Task: estimate the ML-DFT-r2SCAN result for ScGa15Al16As32 [I-42m].
Answer: ε∞ (r2SCAN) 9.8